Surrogate-model predictions

{"compound": "diamond", "system": "1NN complex of interstitial Co with one P atom in place of a host C atom", "method": "surrogate HSE06", "energy gain upon P_C(+1) + Co_i(0) → P_C–Co_i(+1) [eV]": 0.05}
{"compound": "3C-SiC", "system": "chlorine substituting for carbon paired with a sulfur atom occupying a carbon site", "method": "estimated HSE06", "energy released by the reaction Cl_C(+2) + S_C(+2) → Cl_C–S_C(+4) [eV]": -1.71}
{"compound": "Ge", "system": "I_Ge bound to a nearest-neighbour Ge vacancy [+2], diamond-cubic", "method": "estimated HSE06", "migration barrier [eV]": 1.56}
{"compound": "SiGe", "system": "Cu(i) in the -1 charge state, ordered zinc-blende", "method": "estimated HSE06", "migration barrier [eV]": 0.69}
{"compound": "monoclinic HfO2", "space_group": "P21/c", "system": "Hf_O-N_i complex", "method": "ML-estimated HSE06", "binding energy (positive if they attract) (Hf_O(+2) + N_i(-1) → Hf_O–N_i(+1)) [eV]": 3.82}
{"compound": "quartz-type GeO2", "system": "nearest-neighbor pair of interstitial hydrogen and iron on the germanium site", "method": "ML-estimated HSE06", "defect-pair binding energy for Fe_Ge(-1) + H_i(+1) → Fe_Ge–H_i(0) [eV]": 1.34}
{"compound": "wurtzite ZnO", "space_group": "P63mc", "system": "C on the O site next to Sn on the Zn site", "method": "ML-predicted HSE06", "neutral binding energy [eV]": 2.46}
{"compound": "zinc-blende GaAs", "system": "Li on Ga's site next to interstitial Na", "method": "ML-estimated HSE06", "pair binding energy (Li_Ga(-2) + Na_i(+1) → Li_Ga–Na_i(-1)) [eV]": 0.89}
{"compound": "β-Si3N4", "system": "K at an interstitial site with a single La atom replacing Si as its nearest neighbour", "method": "surrogate HSE06", "binding energy of the pair in charge state -2 [eV]": 0.1}
{"compound": "h-BN", "system": "F substituting for N paired with Ti at a B site", "method": "ML-HSE06", "binding energy evaluated at mid-gap [eV]": 2.6}
{"compound": "α-quartz SiO2", "system": "vacant O site beside Se replacing an O atom", "method": "ML-HSE06", "remark": "shallow levels aren't counted", "ε(0/-1) referenced to the valence band edge [eV]": 7.38}
{"compound": "cubic GaP", "system": "N_i interstitial beside Nb replacing a Ga atom", "method": "ML-HSE06", "remark": "shallow levels aren't counted", "position of the 0/-1 level above the VBM [eV]": 1.56}